Surrogate-model predictions

wurtzite GaN, Sn_Ga substitutional defect paired with one F atom in place of a host N atom at nearest-neighbour distance; ML-predicted HSE06; defect-pair binding energy for F_N(+2) + Sn_Ga(+1) → F_N–Sn_Ga(+3) -1.38 eV
rutile GeO2 in P42/mnm, Mo substituting for Ge and Ti on the Ge sublattice on neighbouring sites; estimated HSE06; binding energy of the complex formed via Mo_Ge(+2) + Ti_Ge(0) → Mo_Ge–Ti_Ge(+2) 0.18 eV
GaSb in F-43m, vacancy-assisted Ta on Ga sites (with V_Ga) with charge -1, zinc-blende; surrogate r2SCAN; migration barrier 1.88 eV
C in Fd-3m, Ga on C's site next to interstitial Be; estimated HSE06; energy released by the reaction Ga_C(-1) + Be_i(0) → Ga_C–Be_i(-1) 0.24 eV
orthorhombic Si2N2O, P_Si-Y_Si pair; ML-HSE06; binding energy evaluated at mid-gap 1.2 eV
4H-SiC in No. 186, vanadium interstitial migration, net charge 0; ML-predicted r²SCAN; migration barrier 2.68 eV
zinc-blende InP, antimony atom occupying an indium site paired with tungsten replacing an indium atom; ML-predicted HSE06 (remark: shallow levels aren't counted); position of the +3/+2 level above the VBM 0.48 eV
monoclinic HfO2, extra H atom between lattice sites immediately neighbouring substitutional Ti on the Hf site; surrogate HSE06 (remark: shallow levels aren't counted); transition level above valence band (+1/0) 3.36 eV